Machine-learning estimates, not calculations

We ran ML-hybrid DFT (HSE06) on the Zn-Cd pair (Zn_Ga–Cd_Ga) in monoclinic Ga₂O₃ and found that its association energy (positive = bound) for neutral defects is 0.47 eV.
When the N-K pair (N_O–K_Hf) in monoclinic HfO₂ (P2₁/c, #14) is calculated with ML-predicted hybrid DFT (HSE06), the association energy (positive = bound) for K_Hf⁻¹ + N_O⁺¹ → (K_Hf–N_O)⁰ is 3.19 eV.
When the Zr-Se pair (Zr_Si–Se_Si) in Si is calculated with estimated hybrid DFT (HSE06), the association energy (positive = bound) for E_F at the VBM is 0.65 eV.
We ran ML-estimated hybrid DFT (HSE06) on Na on Zn's site next to interstitial K in wurtzite ZnO (P63mc) and found that its association energy (positive = bound) for E_F at the VBM is 0.69 eV.
When the Cl-Be pair (Cl_As–Be_Al) in AlAs is calculated with ML-hybrid DFT (HSE06), the association energy (positive = bound) for Be_Al⁻¹ + Cl_As⁺¹ → (Be_Al–Cl_As)⁰ is 0.83 eV.
We ran estimated hybrid DFT (HSE06) on Li on Al's site next to interstitial Li in alpha-Al2O3 (R-3c) and found that its association energy (positive = bound) for Li_Al⁻¹ + Liᵢ⁺¹ → (Li_Al–Liᵢ)⁰ is 1.11 eV.
When Cl on O's site next to a vacancy of O in MgO (Fm-3m) is calculated with surrogate hybrid DFT (HSE06), the association energy (positive = bound) for Cl_O⁺¹ + Vac_O⁰ + e⁻ → (Cl_O–Vac_O)⁰ is 0.31 eV.
When the Se-Mg pair (Se_O–Mg_In) in InGaZnO₄ (P2/m, #10) (alloy with ordered site occupancy) is calculated with ML-hybrid DFT (HSE06), the association energy (positive = bound) for E_F at the CBM is 0.1 eV.
We ran ML-estimated hybrid DFT (HSE06) on the Cu-F pair (Cuᵢ–F_C) in 4H-SiC and found that its association energy (positive = bound) for F_C⁺¹ + Cuᵢ⁺¹ → (F_C–Cuᵢ)⁺² is 0.8 eV.
We ran estimated hybrid DFT (HSE06) on the Nb-Fe pair (Nb_Mo–Fe_Mo) in 2H-MoS₂ and found that its association energy (positive = bound) for E_F at midgap is -0.13 eV.
We ran ML-hybrid DFT (HSE06) on the Ni-N pair (Ni_In–N_P) in InP and found that its association energy (positive = bound) for E_F at midgap is 0.05 eV.
When the Si-O pair (Si_F–O_F) in fluorite CaF₂ is calculated with surrogate hybrid DFT (HSE06), the association energy (positive = bound) for O_F⁰ + Si_F⁺⁵ → (O_F–Si_F)⁺⁵ is 1.72 eV.
We ran surrogate hybrid DFT (HSE06) on the vacancy-C pair (Vac_Ti–C_Ti) in rutile TiO₂ and found that its association energy (positive = bound) for C_Ti⁺¹ + Vac_Ti⁰ → (C_Ti–Vac_Ti)⁺¹ is 0.74 eV.
We ran ML-estimated hybrid DFT (HSE06) on the Ni-Co pair (Niᵢ–Coᵢ) in BN (F4̄3m, #216) and found that its association energy (positive = bound) for Coᵢ⁺¹ + Niᵢ⁰ → (Coᵢ–Niᵢ)⁺¹ is 0.76 eV.
When Si on N's site next to a vacancy of Ga in wurtzite GaN (P63mc) is calculated with surrogate hybrid DFT (HSE06), the association energy (positive = bound) for E_F at midgap is 4.43 eV.
When Zn on Si's site next to a vacancy of O in HfSiO4 (I41/amd) is calculated with ML-estimated hybrid DFT (HSE06), the association energy (positive = bound) for E_F at the CBM is -1.5 eV.